About these data: all values are estimated by a machine-learned model of the named method and are neither calculated nor measured. Some random noise has been added.

If you need the binding energy for a pair of adjacent defects in SiGe, ordered as zinc blende (the real alloy is random) comprising a single Sr atom replacing Si and substitutional Mn on the Ge site (remark: all defects neutral), estimated HSE06 gives about 1.6 eV.
In the case of HfSiO4 with one Te atom in place of a host O atom sitting right next to an interstitial Ag atom, the neutral-state binding energy from estimated HSE06 is 0.75 eV.
Estimated r2SCAN puts the segregation energy for a substitutional Te atom at the junction of amorphous Sc2O3 and Si3Ge(001) (remark: an idealized interface; a learned potential made the glass) at -1.6 eV.
What does estimated r2SCAN+rVV10 give for the work of separation (relaxed separated slabs minus the joined interface, per unit area, with the impurity on its preferred side) of Rh(001) in contact with AlF3(10-10) (rhombohedral trifluoride structure) across an interface containing Cl at 0.94 monolayer coverage (remark: this method failed a lab check: a work of adhesion's change between two substrates)? 0.3 J/m².
With the estimated HSE06 functional, the binding energy (cost of moving the two defects far apart, all species neutral) for Al occupying one Mo site and an adsorbed W atom in adjacent positions in the monolayer MoSe2 lattice works out to about 2.4 eV.
The estimated r2SCAN number for the interfacial dopant segregation energy of a substitutional Be atom at the Cr/Si(001) interface (remark: an idealized interface) is about -2.0 eV.
For the bulk-to-interface segregation energy of B substituting for Ge in the interfacial region of NbN (rock salt)/Ge(001) (remark: an idealized interface), estimated r2SCAN yields 0.29 eV.
System: a complex of La substituting for Ga and N substituting for As at nearest-neighbour separation in zinc-blende GaAs; functional: estimated HSE06; neutral binding energy (referenced to the two isolated neutral defects, positive if pairing is favoured): 1.5 eV.
For the Co_i defect at the boundary between Si(110) and a film of LaIr2 (remark: an idealized interface), estimated r2SCAN gives the segregation energy as -2.6 eV.
Estimated r2SCAN predicts the energy of segregation (dopant at the optimal interface site minus dopant in the semiconductor) for a single Fe interstitial placed at the VSi2-on-Si(110) interface (remark: an idealized interface) to be -2.8 eV.
Modelling the P-on-Si substitution at the interface of Mg on Si(111) (remark: an idealized interface) with estimated r2SCAN, one finds that the bulk-to-interface segregation energy is -0.7 eV.
[estimated r2SCAN+rVV10] The work of separation after relaxation for Ir(111) on Sr-ended orthorhombic perovskite-type SrHfO3(010) with 9.0 O atoms per square nanometre where the two meet (remark: this method failed a lab check: a work of adhesion's change between two substrates) is 0.9 J/m2.
The estimated HSE06 result for the binding energy of one Ca atom in place of a host In atom next to one S atom in place of a host P atom in InP (remark: all defects neutral) is 2.3 eV.
The value we adopt for the estimated HSE06 pairwise binding energy of the first-neighbour pair formed by an extra Ta atom between lattice sites and the Ag_i defect in Hf0.5Zr0.5O2 in hafnia's polar orthorhombic form, with Hf and Zr in alternate (001) planes (remark: all defects neutral) is about -0.2 eV.
Modelling vanadium on the Si sublattice and Bi substituting for Si on neighbouring sites in silicon with estimated HSE06, one finds that the neutral-pair binding energy (positive when the pair is more stable than its separate neutral parts) is 1.46 eV.
For reference, the estimated HSE06 binding energy (drop in energy from two distant neutral defects to one neutral pair) for a pair of adjacent defects in monoclinic HfO2 comprising F substituting for O and a single Au atom replacing Hf is 4.71 eV.
